A fitted model's guesses for possibly hypothetical materials (not first-principles results).

ML-r²SCAN run on NpTi3O2 (P63/mmc) finished: predicted VBM–CBM gap = 0.00 eV